Output of a DFT surrogate for possibly hypothetical materials

[ML-DFT-r2SCAN] Pd3Ir7 (C2/m), (510) surface: work function = 5.45 eV
[ML-DFT-r2SCAN] (21-31) ZrScNS surface (R3m, #160): work function = 3.14 eV